| formula | space group | theory | result |
|---|---|---|---|
| Ca4As2O(001)/trigonal SiO2(01-11) heterojunction, fit 4 | - | ML-r2SCAN+rVV10 with HSE06 band edges | band offset VBM(film) − VBM(substrate) 4.8 eV |
| NaBiS2 | C2/c | ML-r2SCAN meta-GGA | bulk modulus B_0 34 GPa |